## CuAu(101) deposited on MoB(110)
ML-r2SCAN+rVV10 results
remark: this method failed a lab check
W_sep: 2.9 J/m^2

## Ca(111) deposited on ZrN(110)
ML-r2SCAN+rVV10 results
remark: this method failed a lab check
W_sep: 2.5 J/m^2

## Ta(110) deposited on W2B(101)
ML-r2SCAN+rVV10 results
remark: this method failed a lab check
W_sep: 5.5 J/m^2

## Os(0001) deposited on Sr-terminated SrSnO3(010)
ML-r2SCAN+rVV10 results
remark: this method failed a lab check
W_sep: 0.9 J/m^2

## Ir(111) deposited on OsO2(110)
ML-r2SCAN+rVV10 results
remark: this method failed a lab check
W_sep: 2.2 J/m^2

## CoAl(110) deposited on CaTiO3(001)
ML-r2SCAN+rVV10 results
remark: this method failed a lab check
W_sep: 1.3 J/m^2

## Tl(0001) deposited on HfSi(111)
ML-r2SCAN+rVV10 results
remark: this method failed a lab check
W_sep: 1.3 J/m^2

## CuAu(101) deposited on Ti-terminated Ti5Si3(10−11)
ML-r2SCAN+rVV10 results
remark: this method failed a lab check
W_sep: 3.2 J/m^2

## Cu(111) deposited on B-terminated MgB2(0001)
ML-r2SCAN+rVV10 results
remark: this method failed a lab check
W_sep: 4.1 J/m^2

## Pd(001) deposited on WO3(001)
ML-r2SCAN+rVV10 results
remark: this method failed a lab check
W_sep: 0.8 J/m^2

## Ir(111) deposited on MgWO4(−111)
ML-r2SCAN+rVV10 results
remark: this method failed a lab check
W_sep: 1.0 J/m^2

## Fe(110) deposited on corundum-type In2O3(01−12)
ML-r2SCAN+rVV10 results
remark: this method failed a lab check
W_sep: 2.5 J/m^2